Formula	Symmetry	Method	Remark	Result
ZnCoMnO₄	P4₁22	ML-r2SCAN+U	-	ΔE to next VB (same spin) 0.008 eV
BaIn₅Co₂Pt₂	Pm	ML-DFT-r2SCAN	-	Ranganathan–Ostoja-Starzewski anisotropy index 0.74
CuAu(101) on PtCoO2(01−12) (delafossite structure)	-	ML-r2SCAN+rVV10	this method failed a lab check	work of adhesion (capped at twice the metal surface energy) 1.92 J m-2
Cu₅Pb₂Sb	Pbam	ML-r2SCAN+rVV10	-	largest local moment 0.199 μB